Surrogate-model predictions

estimated r2SCAN gives the +2 state of diffusing Mg interstitials in SiC (3C) a migration barrier of 2.51 eV. ML-HSE06 gives an O vacancy beside S at an O site in quartz-type GeO2 (remark: shallow levels aren't counted) a E(+2/0) − E_VBM of 2.66 eV. ML-estimated HSE06 gives the Te_O-Ti_Hf pair in monoclinic HfO2 a binding energy of the pair in charge state +2 of 1.2 eV. ML-estimated HSE06 predicts that Mn substituting for Zr as a nearest neighbour of an interstitial Li atom in monoclinic ZrO2 has an equilibrium binding energy at the conduction band's bottom of 0.92 eV. estimated HSE06 gives a complex of an Ag atom occupying an In site and substitutional Li on the In sublattice in bixbyite In2O3 a binding energy (positive if they attract) (Ag_In(-2) + Li_In(-2) → Ag_In–Li_In(-4)) of -1.37 eV. ML-r2SCAN predicts that Ru-site W with an adjacent Ru vacancy in hcp Ru has a migration barrier of 2.41 eV. ML-estimated r²SCAN predicts that interstitial vanadium diffusion in Sc₂O₃ (Ia-3) (bixbyite, doubly positive) has a migration barrier of 2.31 eV. ML-HSE06 predicts that the Sb_Ga-Si_Ga complex in zinc-blende GaAs has a fixed-charge binding energy for Sb_Ga(+2) + Si_Ga(+1) + 2 e⁻ → Sb_Ga–Si_Ga(+1) of -0.26 eV. ML-HSE06 predicts that an extra Be atom between lattice sites adjacent to Cl at a site normally held by Sb in zinc-blende GaSb (remark: shallow levels aren't counted) has a transition level above valence band (+2/0) of 0.39 eV. ML-estimated HSE06 predicts that Mg substituting for C next to Sb replacing a C atom in diamond (remark: shallow levels aren't counted) has a thermodynamic charge transition level (0/-1) from the valence band of 3.69 eV. estimated r2SCAN predicts that W migration by the interstitial mechanism in Y2O3 (Ia-3) (bixbyite, charge +1) has an energy barrier for diffusion (excluding formation) of 1.62 eV. estimated HSE06 gives La hopping via vacancies in Ga2O3 (C2/m) (β-phase, on Ga's site, paired with a vacancy of Ga, charge -3) a hopping barrier for long-range diffusion of 2.49 eV.